amorphous Co81Y9Si10 by ML-r²SCAN (remark: a learned potential made the glass) -> density (d) 7.72 g/cm³
I4/mmm Ca2ZnN2(110)/P21/m PbTi3O7(001), coincidence cell 2 by ML-r²SCAN+rVV10 (remark: this method failed a lab check) -> work of separation W_sep 1.60 J m-2
a-SiB0.587 (ρ = 2.311 g/cm³) by ML-r²SCAN+rVV10 (remark: a learned potential made the glass) -> elastic modulus (E) 140 GPa
Cu6In5 (C2/c), neutral Cu vacancy, Cu-rich by ML-r²SCAN -> E_form 0.22 eV
tetragonal CdHgPt4B2 (I-42m) by ML-GGA-PBEsol -> estimated bandgap 0.00 eV
orthorhombic FeWTa14 (Cmmm), iron–tungsten anti-site defect pair, charge: 0 by ML-r²SCAN -> ΔE for site exchange of a nearby atom pair -0.23 eV
PtTe/MoTe2 monolayer contact by ML-r²SCAN+rVV10 -> work per unit area to rigidly separate the interface 0.35 J m-2
Pnma MoO3(100)/R-3m CuGaO2(01-12) interface by ML-r²SCAN+rVV10 with HSE06 band edges -> barrier height for holes going from MoO3 to CuGaO2 -2.22 eV